Approximate values from a learned model for known or invented materials (not calculations).

[ML-r²SCAN+rVV10] a-ZrO₂-La₂O₃-Ta₂O₅-PbO (molar ratio 61:20.8:9.1:9.1) (remark: a learned potential made the glass): density (d) = 6.40 g/cc
[ML-r2SCAN] Mg₂Zn₂AuF₉ (P2₁/m) (remark: without LO-TO splitting): highest phonon wavenumber at q = 0 (without LO–TO splitting) = 552 cm⁻¹
[ML-r²SCAN+rVV10 with HSE06 band edges] Bi₆SeO₁₂ (R3̄), nitrogen on the oxygen site (remark: further charges may be stable): (0/-) acceptor level above the valence band = 1.29 eV
[ML-r²SCAN+rVV10 with HSE06 band edges] CoIr₂S₄ (Fd3̄m), cobalt vacancy, at the allowed chemical potentials that minimize its formation energy (remark: further charges may be stable): midgap formation energy = 0.84 eV
[ML-HSE06 on a learned potential's paths] Nd₅Mg₂Te₂Se₂Cl₃O₁₇ (Cc), vacancy-mediated chlorine self-diffusion, ion charge: -1, path: the easiest: E_m = 1.07 eV
[ML-RPBE] Ta₂Mn₂AsSi(100) (P4̄3m): E_ad of O using RPBE = -1.86 eV
[ML-r2SCAN] ordered SnSe₀.₂S₀.₈ (Cmc2₁) (remark: without LO-TO splitting): highest phonon wavenumber at q = 0 (without LO–TO splitting) = 279 cm⁻¹
[ML-r2SCAN] In(ClO₃)₃ (P6₃), absolute temperature 300 K: lattice thermal conductivity κ_l in the absence of isotopic disorder = 0.75 W/(m·K)
[ML-r2SCAN] PtSn₃O₅(130) (P2/m): E_surf = 0.64 J/m^2
[ML-r2SCAN] ordered Mn₃Ge₀.₅Si₀.₅ (P6̄m2): formation enthalpy = -0.17 eV per atom
[ML-r2SCAN] Zn4ReOs3 (Im-3m): shear modulus = 78 GPa
[ML-r2SCAN] Ca2WMoO8 (I-4), (100) surface: ionisation energy = 7.56 eV
[ML-HSEsol] ordered SiAsSe₀.₅S₀.₅ (P1̄): formation enthalpy = -0.31 eV per atom
[ML-r²SCAN+rVV10] amorphous Na34P24Te28Se14 (remark: a learned potential made the glass): elastic modulus = 22.6 GPa
[ML-r2SCAN] Sr₂CrN₃ (Cmcm), neutral nitrogen vacancy, nitrogen chemical potential at its upper limit: defect formation energy = 2.10 eV
[ML-r²SCAN+rVV10] Sr2SeFCl (P1): effective mass of a hole (m*_h) = 2.44 m₀
[ML-r²SCAN+rVV10] LaInBa (P4/nmm), neutral indium vacancy, indium chemical potential at its upper limit: defect formation energy = 1.85 eV
[ML-r2SCAN] C₁₂H₃₀Cl₂N₂NiO₆ (P1̄), temperature: 300: direction-averaged phonon thermal conductivity of the isotopically pure crystal at 300 K from the Boltzmann transport equation with r2SCAN = 1.32 W/(m·K)
[ML-r²SCAN+rVV10] a-TiO₂-ZrO₂ (molar ratio 70:30) (remark: a learned potential made the glass): elastic modulus = 129 GPa
[ML-r²SCAN+rVV10 with HSE06 band edges] Cd(101̄0) contact to single-layer MoS₂ (remark: this method failed a lab check): n-type Schottky barrier height = 0.35 eV
[ML-r2SCAN] I impurity in W at T = 850 K: segregation free energy at grain boundaries (ΔF_seg) = -2.32 eV
[ML-r²SCAN, from the Fermi surface] Al4Si3 (Pmma): mean free-carrier plasma frequency ω_pl = 4.05 eV
[ML-r2SCAN] Y₂B₃C (Pmm2), neutral carbon vacancy, carbon chemical potential at its upper limit: defect formation energy = 2.04 eV
[ML-r²SCAN+rVV10] a-Ta₂O₅-SiO₂-HfO₂-TiO₂ (molar ratio 22.7:40.5:31.9:4.9) (remark: a learned potential made the glass): ΔE_f = -3.16 eV per atom
[ML-r2SCAN] CaPtAs2 (P2/m): estimated bandgap = 0.00 eV
[ML-r²SCAN+rVV10] a-Ta₂O₅-SiO₂-ZrO₂ (molar ratio 48.1:47.4:4.4) (remark: a learned potential made the glass): elastic modulus = 80 GPa
[ML-r²SCAN with HSE06 band edges] K2Zn(H2P2O7)2·2H2O (P-1), Ho on Zn's site, in the growth that favours it most (remark: further charges may be stable): midgap formation energy = 1.38 eV
[ML-r2SCAN] a-Lu₅₂N₄₈ (mass density 2.391 g cm⁻³) (remark: a learned potential made the glass): static dielectric constant = 15.8
[ML-r2SCAN] amorphous Zr₄₁B₃₅Ta₁₉W₅ alloy (remark: a learned potential made the glass): density (d) = 8.88 g/cc
[ML-r²SCAN+rVV10] TiAg₃P₂ (P2₁/m): estimated bandgap = 0.00 eV
[ML-DD-RSH-CAM with spin-orbit coupling] CdCuSn₂As₄ (C2/m): estimated bandgap = 0.26 eV
[ML-r²SCAN with HSE06 band edges] Ga₂Al₂As₂O₉ (Pbam), selenium on the arsenic site, at the allowed chemical potentials that minimize its formation energy (remark: further charges may be stable): midgap formation energy = 1.52 eV